A fitted model's guesses for known or invented materials (not simulated directly):

Within ML-r2SCAN+rVV10, P63/mmc C(0001) on Pnma GeSe(100) is found to have a shortest interfacial contact distance of 3.50 Å.